ML-r2SCAN predicts that AuCdSr2O6 (space group P21/c) (remark: without LO-TO splitting) has a highest phonon wavenumber at q = 0 (without LO–TO splitting) of 642 cm-1.

ML-r2SCAN gives amorphous SiO2/HfO2 with a mixed-oxide dipole layer (50% Nb, 50% Ge) (remark: a learned potential made the glass; this method failed a lab check; the HfO2 is largely crystalline) a shift in threshold voltage of -0.15 V.